Estimates, from a fitted model

ML-estimated temperature of fusion [K]
Rb3Sr2Mg3Ge2F21: 1100
Zr2Ga7: 1300
Co<sub>5</sub>Ge<sub>3</sub>: 1300
Br<sub>6</sub>Ca<sub>3</sub>Cd<sub>2</sub>I<sub>4</sub>: 870
Cs3Rb2LaIrCl12: 800
Tb3S: 1800
CeBe3Se5: 1600
Br<sub>3</sub>OV [Pnma, #62]: 390